Task: estimate the ML-r²SCAN result for trigonal Al₃Ga₄Zn₂ in #156.
Answer: reflectance at 550 nm 92.0 %

Task: estimate the ML-HSE06 result for monoclinic Br₆Cs₂KTl₃ in #12.
Answer: estimated lowest direct energy gap with spin–orbit effects 3.94 eV

Task: estimate the ML-r²SCAN result for V12Re3Ru in Pm-3m.
Answer: Poisson coefficient 0.366

Task: estimate the ML-r2SCAN+U result for orthorhombic CaCu₂O₂ in #31.
Answer: hole density-of-states effective mass 3.9 m_0

Q: What does ML-r2SCAN+rVV10 give for Hf21Zr3Ti2Sb31 in P-42m?
A: The E_coh per atom is 5.12 eV/atom.

Task: estimate the ML-r²SCAN result for Ba2Pd3Sb4P in P-4m2.
Answer: estimated band gap with SOC 0.00 eV

Q: What does ML-r2SCAN+rVV10 give for trigonal Ag₄HfS₄ in #164 (temperature: 300 K)?
A: The τ_median of heat-conducting phonons is 1.29 ps.

Q: What does ML-r²SCAN give for cubic BeIn₂S₄ in #227?
A: The speed of sound (transverse waves) is 3.01 km/s.

Q: What does ML-r²SCAN give for hexagonal ORa in #194 (temperature: 300 K)?
A: The frequency at 90% cumulative lattice thermal conductivity is 170 1/cm.

Q: What does ML-r²SCAN give for alpha-F₃Ga (temperature: 300 K)?
A: The heat-capacity-weighted anharmonic phonon linewidth as a percentage of frequency is 1.88.

Q: What does ML-r2SCAN shifted to the HSE06 gap give for hexagonal Ag₂AsPSr₂ in #187?
A: The maximum theoretical PV efficiency for a 0.5-micrometer-thick absorber (direct absorption only) is 21.4 %.

Q: What does ML-r²SCAN give for orthorhombic Cd₂FH₃O₃ in #62?
A: The energy separation between the two lowest conduction bands is 2.28 eV.